Estimated by a model fitted to DFT

formula & method & remark & result \\
\hline
GdScO$_{3}$(100)/SiC(110) [F$\bar{4}$3m] junction & ML-predicted r2SCAN+rVV10 & - & work per unit area to separate the interface into two free surfaces 2.74 J m⁻² \\
Au(001) on KMgF$_{3}$(110) (cubic perovskite structure) & ML-predicted r2SCAN+rVV10 & this method failed a lab check: a work of adhesion's change between two substrates & reversible work per unit area to separate the interface into two free surfaces 0.45 J m⁻² \\
Re(0001)/Li$_{2}$AgSb(110) junction & ML-predicted r2SCAN+rVV10 & this method failed a lab check: work of separation & work per unit area to separate the interface into two free surfaces 2.21 J m⁻² \\
YB$_{2}$(10$\bar{1}$0)/YNi$_{2}$(111) junction & ML-predicted r2SCAN+rVV10 & - & work per unit area to separate the interface into two free surfaces 4.31 J m⁻² \\
AgMg(110) on CaF$_{2}$(110) (fluorite structure) & ML-predicted r2SCAN+rVV10 & this method failed a lab check: a work of adhesion's change between two substrates & reversible work per unit area to separate the interface into two free surfaces 0.65 J m⁻² \\
Pm-3m TiRu(110) on F-43m BAs(110) & ML-predicted r2SCAN+rVV10 & this method failed a lab check: work of separation & work per unit area to separate the interface into two free surfaces 3.18 J m⁻² \\
TiSe(10$\bar{1}$0)/CuGaSe$_{2}$(101) junction & ML-predicted r2SCAN+rVV10 & this method failed a lab check: work of separation & work per unit area to separate the interface into two free surfaces 0.62 J m⁻² \\
I4/mmm NbPd3(001) on Cmcm ZrGe2(010) & ML-predicted r2SCAN+rVV10 & - & work per unit area to separate the interface into two free surfaces 4.73 J m⁻² \\